None of the values below was calculated or measured; each is a machine-learned estimate of what the named method would yield. Some random noise has been added.

We consider a complex of interstitial cobalt and interstitial iron in zinc-blende SiGe (compositionally ordered alloy), for which the ML-predicted HSE binding energy of the complex for neutral pair from neutral constituents (isolated defects minus complex) is about 0.8 eV.
Note on Pd on Al's site next to interstitial Pd in theta-Al2O3 (C2/m): binding energy (positive if they attract) (between neutral defects) with ML-predicted HSE is 1.7 eV.
Note that the ML-predicted r²SCAN segregation energy for Cr at an interstitial site at the interface between Ti<sub>5</sub>Ge<sub>3</sub> (Mn5Si3 type) and Ge(100) (remark: an idealized interface) is about -2.7 eV.
ML-predicted r²SCAN interfacial segregation energy for substitutional C at an interface site in the VPt<sub>2</sub>/Si(110) stack (remark: an idealized interface): -0.7 eV.
Note on the B–H complex (B_Ge–H_Si) in zinc-blende Si0.5Ge0.5 (F-43m, atomically ordered alloy): binding energy (neutral pair from neutral constituents, positive means attraction) with ML-predicted HSE is about 0.69 eV.
Question: For an Au–Ge defect pair (AuZr–GeHf) in hafnium zirconate (HfZrO₄) (Pc, ordered alloy phase), what is the binding energy of the complex (positive = bound) for neutral pair from neutral constituents in ML-predicted HSE? Answer: 0.2 eV.
If you need the binding energy of the complex (neutral defects, positive = bound) for P on Te's site next to interstitial Ta in ZnTe (F-43m), ML-predicted HSE gives 2.27 eV.
Next is Cu(001) in contact with MgB<sub>2</sub>(10-11) (aluminium diboride type) across an interface containing 3/4 ML of Cl (remark: not checked against measurements), where ML-predicted r²SCAN puts the separation energy per unit area (after relaxation, impurity kept on the side that minimizes the energy) at about 0.9 J m-2.
Modelling the La(111)/CaF<sub>2</sub>(110) (fluorite type) interface after the addition of 11.2 atoms of S per square nanometre (remark: this method failed a lab check: a work of adhesion's change between two substrates) with ML-predicted r²SCAN+rVV10, one finds that the interfacial work of separation is 0.7 J m-2.
